Estimates, from a fitted model

For each compound: ML-estimated melting temperature [kelvin]; ML-estimated bulk modulus [GPa]; ML-estimated Debye temperature [K]; ML-estimated linear thermal expansion coefficient [10⁻⁶/K]
Ca3Sn5 1086 43.2 222 19
Au2Se3 763 32.3 149 16
NaH4C 445 15.1 389 34